amorphous Ti0.9Ta0.1O1.76N0.2 on monolayer MoS2 by ML-r2SCAN with hybrid band edges (remark: a learned potential made the glass; this method failed a lab check) -> electron barrier 0.38 eV
GaN–Sc0.7Lu0.3O1.5 interface by ML-r2SCAN with hybrid band edges (remark: a learned potential made the glass; this method failed a lab check) -> electron barrier 1.65 eV
Si–Lu0.5In0.5O1.29N0.14 interface by ML-r2SCAN with hybrid band edges (remark: a learned potential made the glass; this method failed a lab check) -> electron barrier -0.24 eV
AlGaAs2–Al2Ti2O7 interface by ML-r2SCAN with hybrid band edges (remark: a learned potential made the glass; this method failed a lab check) -> electron barrier 0.29 eV
GaN–Al0.9Sn0.1S1.55 interface by ML-r2SCAN with hybrid band edges (remark: a learned potential made the glass; this method failed a lab check) -> electron barrier 1.69 eV
4H-SiC–Si0.8La0.2O1.38N0.35 interface by ML-r2SCAN with hybrid band edges (remark: a learned potential made the glass; this method failed a lab check) -> electron barrier 2.25 eV
InGaAs2–Hf0.1Zr0.9O2 interface by ML-r2SCAN with hybrid band edges (remark: a learned potential made the glass; this method failed a lab check) -> electron barrier 2.35 eV
4H-SiC–Nb0.7Zr0.3O2.35 interface by ML-r2SCAN with hybrid band edges (remark: a learned potential made the glass; this method failed a lab check) -> electron barrier -0.15 eV
4H-SiC–Y0.8Zr0.2O1.6 interface by ML-r2SCAN with hybrid band edges (remark: a learned potential made the glass; this method failed a lab check) -> electron barrier 0.07 eV
amorphous Si0.7Mg0.3O1.03N0.44 on GaSb by ML-r2SCAN with hybrid band edges (remark: a learned potential made the glass; this method failed a lab check) -> electron barrier 2.97 eV
amorphous Be2Lu2O5 on GaN by ML-r2SCAN with hybrid band edges (remark: a learned potential made the glass; this method failed a lab check) -> electron barrier 1.94 eV
amorphous Mg0.9Hf0.1O1.1 on 4H-SiC by ML-r2SCAN with hybrid band edges (remark: a learned potential made the glass; this method failed a lab check) -> electron barrier -0.03 eV